MgAu$_{2}$O$_{3}$ (P6$_{3}$22, no. 182), (11$\bar{2}$2) surface, from the bulk band edges | ML-HSE06 | VBM depth below vacuum: 6.4 eV
Li5(PO4)Se (P4/nmm), (101) surface, from the bulk band edges | ML-HSE06 | VBM depth below vacuum: 5.5 eV
Nd2SeO2 (P-3m1), (01-11) surface, from the bulk band edges | ML-HSE06 (remark: 4f levels left out) | VBM depth below vacuum: 5.5 eV
CsAl$_{3}$Si$_{2}$F$_{18}$ (P3m1, no. 156), (01$\bar{1}$3) surface, from the bulk band edges | ML-r²SCAN | VBM depth below vacuum: 10.6 eV
KRbLa2Tl4S6 (P1), (-111) surface, from the bulk band edges | ML-HSE06 | VBM depth below vacuum: 4.5 eV
AgZn2AlS4 (I-42m), (101) surface, from the bulk band edges | ML-HSE06 | VBM depth below vacuum: 6.7 eV
Na$_{3}$Y$_{6}$UPaIn$_{3}$S$_{16}$ (R$\bar{3}$m, no. 166), (01$\bar{1}$5) surface, from the bulk band edges | ML-r2SCAN+rVV10 | VBM depth below vacuum: 3.8 eV
K$_{2}$Se$_{2}$O$_{8}$ (P$\bar{1}$, no. 2), (100) surface, from the bulk band edges | ML-HSE06 | VBM depth below vacuum: 8.2 eV
yttrium(III) fluoride (Pm$\bar{3}$m, no. 221), (110) surface, from the bulk band edges | ML-HSE06 | VBM depth below vacuum: 11.7 eV
Cs$_{2}$RbPb$_{2}$Cl$_{7}$ (I4/mmm, no. 139), (101) surface, from the bulk band edges | ML-HSE06 | VBM depth below vacuum: 5.5 eV
HfBe3ZnTc3O12 (P21/c), (010) surface, from the bulk band edges | ML-r²SCAN | VBM depth below vacuum: 5.9 eV
CaY$_{2}$HfSe$_{6}$ (R3, no. 146), (11$\bar{2}$6) surface, from the bulk band edges | ML-r²SCAN | VBM depth below vacuum: 6.0 eV
Ba$_{4}$CeO$_{6}$ (R$\bar{3}$c, no. 167), (01$\bar{1}$2) surface, from the bulk band edges | ML-r²SCAN | VBM depth below vacuum: 2.7 eV
Sr$_{4}$As$_{2}$O (Cmce, no. 64), (010) surface, from the bulk band edges | ML-r2SCAN+rVV10 | VBM depth below vacuum: 3.3 eV
Ca3Al10GeO20 (C2/m), (100) surface, from the bulk band edges | ML-r²SCAN | VBM depth below vacuum: 6.4 eV
lithium metathiogermanate (Cmc2$_{1}$, no. 36), (130) surface, from the bulk band edges | ML-r2SCAN+rVV10 | VBM depth below vacuum: 6.4 eV
Li$_{3}$LaBi$_{2}$S$_{6}$ (C2/m, no. 12), (20$\bar{1}$) surface, from the bulk band edges | ML-r2SCAN+rVV10 | VBM depth below vacuum: 5.1 eV
AsO2 (C2/c), (111) surface, from the bulk band edges | ML-HSE06 | VBM depth below vacuum: 8.3 eV
Ru$_{2}$OS$_{3}$ (P2$_{1}$, no. 4), (001) surface, from the bulk band edges | ML-r²SCAN | VBM depth below vacuum: 5.5 eV
ScV$_{3}$B$_{2}$O$_{12}$ (I4$_{1}$/amd, no. 141), (111) surface, from the bulk band edges | ML-r2SCAN+U | VBM depth below vacuum: 8.0 eV
BaCaSiS$_{4}$ (P2$_{1}$/m, no. 11), (010) surface, from the bulk band edges | ML-r2SCAN+rVV10 | VBM depth below vacuum: 6.2 eV
K$_{3}$AuSn$_{4}$ (Pmmn, no. 59), (110) surface, from the bulk band edges | ML-r²SCAN | VBM depth below vacuum: 2.6 eV
Rb$_{2}$MgSiS$_{4}$ (Fddd, no. 70), (013) surface, from the bulk band edges | ML-HSE06 | VBM depth below vacuum: 5.7 eV
Na$_{3}$SbF$_{12}$ (P$\bar{1}$, no. 2), (1$\bar{1}$0) surface, from the bulk band edges | ML-r²SCAN | VBM depth below vacuum: 9.8 eV
C$_{8}$H$_{7}$FO$_{3}$ (C2, no. 5), (20$\bar{1}$) surface, from the bulk band edges | ML-r²SCAN | VBM depth below vacuum: 6.0 eV
cesium zinc orthophosphate (Pnma, no. 62), (100) surface, from the bulk band edges | ML-r²SCAN | VBM depth below vacuum: 6.1 eV
K$_{9}$Zn$_{7}$NiSb$_{7}$As$_{2}$ (P1, no. 1), (1$\bar{1}$0) surface, from the bulk band edges | ML-r²SCAN | VBM depth below vacuum: 3.2 eV
Si$_{10}$Sn$_{2}$Pb$_{3}$O$_{25}$ (P$\bar{4}$2m, no. 111), (001) surface, from the bulk band edges | ML-r²SCAN | VBM depth below vacuum: 5.5 eV
CaTiO3 (P21/c), (10-2) surface, from the bulk band edges | ML-HSE06 | VBM depth below vacuum: 7.2 eV
Y2SeO2 (R-3m), (0001) surface, from the bulk band edges | ML-r2SCAN+rVV10 | VBM depth below vacuum: 5.0 eV
RbGa$_{2}$(HPO$_{4}$)(PO$_{4}$) (P$\bar{1}$, no. 2), (010) surface, from the bulk band edges | ML-HSE06 | VBM depth below vacuum: 8.0 eV
TlGa4AlTe8 (P-42m), (101) surface, from the bulk band edges | ML-HSE06 | VBM depth below vacuum: 5.5 eV